Surrogate-model predictions (not simulated directly)

With ML-DFT (r2SCAN), we obtain for Zn20Cu12Ni3B3Au in Pnc2, no. 30 an interband ε2 (5 eV) of 6.04.
With ML-DFT (r2SCAN), we obtain for TaW4Bi in P4/nmm an interband ε2 (5 eV) of 17.1.
With ML-DFT (r2SCAN), we obtain for MnGaAl14 in F-43m, no. 216 an interband ε2 (5 eV) of 3.64.
With ML-DFT (r2SCAN), we obtain for ScY4Pt5 in P4/mmm, no. 123 an interband ε2 (5 eV) of 13.8.